Task: estimate the ML-HSE06 hybrid DFT result for Al2VAg4O2F11 (P-1, No. 2).
Answer: predicted min. direct gap 2.52 eV

Task: estimate the ML-HSE06 hybrid DFT result for Y2BeO4 (I4/mmm).
Answer: predicted min. direct gap 4.17 eV

Task: estimate the ML-r2SCAN meta-GGA result for La8Pb4Se6S3O12 (Cm, No. 8).
Answer: predicted min. direct gap 1.55 eV

Task: estimate the ML-HSE06 hybrid DFT result for LiSH·H2O (C2/m, No. 12).
Answer: predicted min. direct gap 5.40 eV

Q: What does ML-HSE06 hybrid DFT give for TlYGeS3 (P21/m, No. 11)?
A: The predicted min. direct gap is 1.70 eV.

Q: What does ML-r2SCAN+U give for potassium barium phosphate (Cmcm, No. 63)?
A: The predicted min. direct gap is 5.69 eV.

Task: estimate the ML-r2SCAN meta-GGA result for magnesium cyanamide (P42/mmc, No. 131).
Answer: predicted min. direct gap 4.29 eV

Q: What does ML-HSE06 hybrid DFT give for InBrF (Pm)?
A: The predicted min. direct gap is 3.17 eV.

Q: What does ML-r2SCAN+U give for Be3LaMnCrO8 (P-1, No. 2)?
A: The predicted min. direct gap is 1.79 eV.

Task: estimate the ML-HSE06 hybrid DFT result for CaSn3S4 (P3, No. 143).
Answer: predicted min. direct gap 1.33 eV

Q: What does ML-r2SCAN meta-GGA give for K2CrH5 (P4/mmm, No. 123)?
A: The predicted min. direct gap is 2.56 eV.

Q: What does ML-HSE06 hybrid DFT give for Sr6Br5Cl7 (Amm2, No. 38)?
A: The predicted min. direct gap is 6.13 eV.